- As2Te3 (R-3m), (0001) surface, from the bulk band edges: ML-HSE ionization potential (IP) 4.85 eV
- Ba$_2$CaReNi$_3$O$_{12}$(001) surface (P$\bar{1}$, #2), from the bulk band edges: ML-r²SCAN ionization potential (IP) 3.98 eV
- In2Te3 (P21/c), (010) surface, from the bulk band edges: ML-r²SCAN ionization potential (IP) 5.32 eV
- Ag$_2$Zr(SO$_3$)$_2$F$_2$(021) surface (Cmce, #64), from the bulk band edges: ML-HSE ionization potential (IP) 7.27 eV
- BaCuP2O7 (P21/c), (110) surface, from the bulk band edges: ML-r²SCAN ionization potential (IP) 5.93 eV
- GdYO$_3$(0001) surface (P6$_3$/mmc, #194), from the bulk band edges: ML-HSE ionization potential (IP) 6.45 eV
- BaCu2SnSe4 (P3121), (10-12) surface, from the bulk band edges: ML-r²SCAN+rVV10 ionization potential (IP) 4.72 eV
- H$_2$HgSiS$_4$(110) surface (Pmn2$_1$, #31), from the bulk band edges: ML-HSE ionization potential (IP) 6.58 eV
- Mo3RuW2Se12 (P1), (001) surface, from the bulk band edges: ML-HSE ionization potential (IP) 5.44 eV
- Li$_2$SrHf$_2$N$_4$(20$\bar{2}$5) surface (R$\bar{3}$m, #166), from the bulk band edges: ML-r²SCAN ionization potential (IP) 2.88 eV
- RbCu(OH)$_4$(001) surface (Amm2, #38), from the bulk band edges: ML-HSE ionization potential (IP) 5.44 eV
- Al$_4$SiO$_4$(010) surface (Cmc2$_1$, #36), from the bulk band edges: ML-r²SCAN ionization potential (IP) 6.29 eV